Surrogate-model predictions

estimated r2SCAN+rVV10 gives TiAl (101) bonded to bixbyite-structured In2O3 (110) (remark: this method failed a lab check: a work of adhesion's change between two substrates) a separation work of 2.96 J m-2. estimated r2SCAN+rVV10 gives Fm-3m Th(110) on Pn-3m Cu2O(110) (remark: this method failed a lab check: work of separation) an ideal work of separation (W_sep) of 3.63 J m-2. estimated r2SCAN+rVV10 gives orthorhombic LaOS (111) covered by α-Pt2Si (100) (remark: this method failed a lab check: work of separation) an ideal work of separation (W_sep) of 0.99 J m-2. estimated r2SCAN+rVV10 predicts that trigonal GeO2 (10-11) covered by orthorhombic NiGe (001) (remark: this method failed a lab check: work of separation) has an ideal work of separation (W_sep) of 1.54 J m-2.